Values estimated by a neural network for real and hypothetical materials (not first-principles results).

* Zn(0001)/HfO₂(100) (polar orthorhombic hafnia structure) interface: ML-r²SCAN+rVV10 (remark: this method failed a lab check) ideal work of separation (W_sep) 0.53 J/m²
* MgAl₂SnSb₄ [I4̄2m, No. 121]: ML-r²SCAN+rVV10 bulk modulus K 49.0 GPa
* amorphous Zr49Ca30Al21 oxide: ML-r2SCAN meta-GGA (remark: a learned potential made the glass) static dielectric constant 17.0
* a-HfO₂/Ni₃Bi interface: ML-r2SCAN meta-GGA (remark: a learned potential made the glass; this method failed a lab check) metal gate effective work function 4.20 eV